{"compound": "Fe(110) coating on YAlO₃(100)", "method": "ML-r2SCAN+rVV10", "remark": "this method failed a lab check", "work of separation [J/m²]": 1.74}
{"compound": "Na(110) coating on brookite-structured TiO₂(001)", "method": "ML-r2SCAN+rVV10", "remark": "this method failed a lab check", "work of separation [J/m²]": 1.25}
{"compound": "Ce(111) on NaF(110) (rock salt structure)", "method": "ML-r2SCAN+rVV10", "remark": "this method failed a lab check", "work of separation [J/m²]": 0.83}
{"compound": "W(110) on OsB2(210) (ruthenium diboride structure)", "method": "ML-r2SCAN+rVV10", "remark": "this method failed a lab check", "work of separation [J/m²]": 4.63}